PdPt15Zn4 (No. 123) by ML-r²SCAN → E_form -0.3 eV per atom
Co2AgGa4 (P4/mmm) by ML-r²SCAN → bulk modulus 118 GPa
Bi on Ga2AsSb(110) by ML-r²SCAN → interfacial energy σ 0.5 J/m^2
Br5GeNbO (No. 8) by ML-r²SCAN → shear modulus G 7 GPa
CdClO6Sc (No. 149) by ML-HSE → estimated band-gap energy 3.9 eV
amorphous Si82Sr18 oxynitride with 19% N by ML-r2SCAN+rVV10 (remark: a learned potential made the glass) → tensile modulus 83 GPa
Ag8La7O16Zr (No. 156) by ML-HSE → estimated band-gap energy 0.0 eV
Zr3Mg on amorphous HfO2 by ML-r²SCAN (remark: a learned potential made the glass) → unrelaxed work of adhesion 2.7 J/m^2
N3OTi3 (No. 82), (001) face by ML-RPBE → E_ads of CO (RPBE) -0.4 eV
Y2RhPt3Si4 (R-3m) by ML-r²SCAN → estimated band-gap energy 0.0 eV
RbLuO2(10-14) deposited on GaSb(110) by ML-r2SCAN+rVV10 with HSE06 band edges → valence band offset ΔEv (positive if lower in GaSb) -2.1 eV
bismuth telluride (No. 11), single Bi ↔ Te site swap, charge: 0 by ML-r2SCAN+rVV10 → energy cost of swapping two nearby atoms 1.1 eV
crystalline Hf3PdN4 on amorphous HfO2 by ML-r²SCAN (remark: a learned potential made the glass) → unrelaxed work of adhesion 2.4 J/m^2
Cs2Te5 (No. 63) by ML-HSE → optical permittivity ε_opt 9
a-Y0.57Ga0.43O1.5 by ML-r2SCAN+rVV10 (remark: a learned potential made the glass) → density 5.2 g/cm^3
AgCrF6Mg (No. 163) by ML-r2SCAN+U → electron effective mass 7 m0
GeO6SrY2 (No. 146), vacant yttrium site, growth conditions giving the lowest defect formation energy by ML-r2SCAN with HSE06 band edges (remark: further charges may be stable) → defect formation energy E^f for a mid-gap Fermi level 0.9 eV
strontium orthogermanate (No. 139), bromine-for-oxygen substitution, growth conditions giving the lowest defect formation energy by ML-r2SCAN with HSE06 band edges (remark: further charges may be stable) → defect formation energy E^f for a mid-gap Fermi level 2.4 eV
zinc sulfide (No. 156), (10-10) face by ML-r2SCAN+rVV10 → ionization potential (IP) 6.2 eV
As7BiF12Mg8Zn7 (No. 2) by ML-HSE → estimated band-gap energy 1.3 eV
amorphous S55Si45 oxynitride with 24% N by ML-r²SCAN (remark: a learned potential made the glass) → estimated bandgap with tail states 3.2 eV
a-Ge37Sn7Te56 by ML-r2SCAN with HSE06's shift (remark: a learned potential made the glass; this method failed a lab check) → estimated Tauc gap 0.3 eV
C32H28N2O6S2 (P-1) by ML-r2SCAN+rVV10 → shear modulus G 5 GPa
a-As50Se10Si29Te11 by ML-r²SCAN (remark: a learned potential made the glass) → ε(0) 13
Ag5Ir2Te (I4/mcm) by ML-r²SCAN → shear modulus G 33 GPa
a-Ta0.86La0.14O2.36 by ML-r²SCAN (remark: a learned potential made the glass) → ε(0) 19
Ag4Bi2Cd2Ge3O13 (No. 152) by ML-r²SCAN → E_form -1.2 eV per atom
Rh(111)/MgO(001) (rock salt structure) interface by ML-r2SCAN+rVV10 (remark: this method failed a lab check) → work of separation W_sep 1.0 J/m^2
AsLiSe3Sn (No. 12) by ML-r²SCAN → E_form -0.5 eV per atom
strontium yttrium tantalate (No. 14), (001) face, from the bulk band edges by ML-r²SCAN → ionization potential (IP) 5.1 eV
Ni(001)/KMgF3(110) (cubic perovskite structure) interface by ML-r2SCAN+rVV10 with HSE06 band edges → electron injection barrier 3.4 eV
Ba4Br5Cl5O5Sr6 (No. 12), (11-2) face by ML-r²SCAN → ionization potential (IP) 4.8 eV